Estimates for ideal, clean interfaces

Compound & Functional & Remark & Work of separation [J/m²] \\
\hline
YSi$_2$(101) [I4$_1$/amd]/ZrSi$_2$(010) [Cmcm] & surrogate r2SCAN+rVV10 & - & 2.69 \\
MoO$_2$(100) [P2$_1$/c]/SrSb$_2$O$_6$(10-11) [P-31m] & surrogate r2SCAN+rVV10 & this method failed a lab check: work of separation & 2.1 \\
P-1 HfZrO4(001) [baddeleyite (001)] on Cmce FeSi2(010) & surrogate r2SCAN+rVV10 & - & 1.25 \\
P-3m1 PtTe2(0001) on P63/mcm Zr5Si3(0001) & surrogate r2SCAN+rVV10 & - & 2.08 \\
Fm-3m Ag(110) on P63/mmc Cd(10-10) & surrogate r2SCAN+rVV10 & - & 1.92 \\
I-43d Cu15Si4(100) on Pm-3m MgAg(100) & surrogate r2SCAN+rVV10 & - & 2.44 \\
MoS$_2$(0001) [R3m]/SnS$_2$(0001) [P-3m1] & surrogate r2SCAN+rVV10 & - & 0.27 \\
ZrW$_2$(110) [Fd-3m]/Ta$_6$S(10-1) [C2/c] & surrogate r2SCAN+rVV10 & - & 5.54 \\